# Estimates from a network trained on simulations for possibly hypothetical materials (not simulated directly)

Calculations on GaSb/In0.6875Al0.125Ga0.1875As0.3125P0.6875 on In0.125Al0.875As(001) with ML-HSE06 with spin–orbit coupling (remark: this method failed a lab check) yield a conduction-band offset (second layer minus the first layer) of -0.30 eV.

With ML-DFT-r2SCAN, we obtain for BaZn2Hf2O7 [I4/mmm] a shear modulus G of 79 GPa.

With ML-r2SCAN+D3, we obtain for non-crystalline AlSbSe (atomic ratio Al:Sb:Se = 16:28:56) (remark: a learned potential made the glass) a predicted energy gap excluding band tails of 1.66 eV.

With ML-DFT-r2SCAN, we obtain for TaNb5Ni2Rh3W [Cmcm] a ΔHf of -0.29 eV/atom.